formula	space group	case	method	remark	result
cesium lead chloride Cs$_{4}$PbCl$_{6}$	R$\bar{3}$c	-	ML-r2SCAN+rVV10	-	hole effective mass 8.5 mₑ
interface between Zr$_{3}$Os and hafnium silicate, interfacial oxygen 2 nm⁻²	-	-	ML-DFT (r2SCAN)	a learned potential made the glass	W$_{sep}$ (unrelaxed) 2.59 J m⁻²
vanadium barium germanide V$_{5}$BaGe$_{3}$	P6$_{3}$/mcm	(10$\bar{1}$0) surface plane	ML-DFT (r2SCAN)	-	specific surface energy 1.13 J m⁻²
K$_{2}$Zn$_{3}$GeP$_{4}$	C222	-	ML-r2SCAN+rVV10	-	average electron effective mass 0.273 mₑ
interface of Zn$_{0.4375}$Cd$_{0.5625}$Se with GaAs$_{0.5}$P$_{0.5}$ on Ge(110)	-	-	ML-HSE06 + spin-orbit coupling	this method failed a lab check	ΔE$_{v}$ (Zn$_{0.4375}$Cd$_{0.5625}$Se relative to GaAs$_{0.5}$P$_{0.5}$) -0.51 eV
amorphous Bi75Te25 oxide	-	-	ML-r2SCAN+rVV10	a learned potential made the glass	ρ 7.75 g cm⁻³
Hf2Au4ZnAl3	P-4m2	-	ML-DFT (r2SCAN)	-	bulk elastic modulus 142 GPa
CsRb3Br4	Pm-3m	-	ML-hybrid DFT (HSE06)	-	estimated band gap E$_{g}$ 5.46 eV
ZrSnS3	Pnma	Al on Zr's site	ML-r2SCAN+rVV10 with HSE06 band edges	further charges may be stable	(0/1−) defect level above the top of the valence band 0.08 eV
rhodium titanium selenide Rh$_{2}$Ti$_{2}$Se$_{7}$	Fd$\bar{3}$m	-	ML-DFT (r2SCAN)	-	average electron effective mass 0.69 mₑ
AlCaBO$_{4}$	I$\bar{4}$	vacant boron site	ML-r2SCAN with HSE06 band edges	further charges may be stable	(0/1−) defect level above the top of the valence band 2.26 eV
amorphous GeSiSbTeSe (atomic ratio Ge:Si:Sb:Te:Se = 15:14:32:27:12)	-	-	an ML model of a learned potential	-	ρ 5.08 g cm⁻³